A fitted model's guesses for materials that may not exist:

Task: estimate the ML-r2SCAN+rVV10 result for amorphous Bi10Ag17S73 (remark: a learned potential made the glass).
Answer: mass per unit volume 4.0 g cm⁻³

Q: What does ML-r2SCAN+rVV10 with HSE06 band edges give for zinc-site aluminum in CdMgSe<sub>4</sub>Zn<sub>2</sub> (I-42m) (remark: further charges may be stable)?
A: The E(0/+1) - E<sub>VBM</sub> is 2.4 eV.

Q: What does ML-DFT-r2SCAN give for a neutral phosphorus-site vacancy in Cd<sub>2</sub>GeP<sub>4</sub>Si (I-4) (P-rich)?
A: The ΔE<sub>f</sub> is 2.5 eV.

Q: What does ML-GW (G0W0 from r2SCAN) give for P2S3 (P21/c)?
A: The predicted electronic band gap is 3.6 eV.

Q: What does ML-DFT-PBEsol give for Fe<sub>4</sub>Mn<sub>3</sub> (I4/mmm)?
A: The ρ(300 K) is 47 μΩ-cm.

Task: estimate the ML-DFT (LDA) result for a (0001)-oriented surface of Au<sub>2</sub>Co (P6<sub>3</sub>/mmc).
Answer: WF 5.2 eV

Q: What does ML-DFT-r2SCAN give for a (11-20)-oriented surface of H<sub>4</sub>Mg<sub>3</sub>O (P3m1)?
A: The surface energy is 0.8 J/m2.

Task: estimate the ML model of the study of adsorption in HSE06 (starting from r2SCAN's structures) result for a (110)-oriented surface of Ca<sub>3</sub>Cr<sub>2</sub>F<sub>12</sub> (P-42<sub>1</sub>m).
Answer: CO adsorption energy (HSE06) -0.8 eV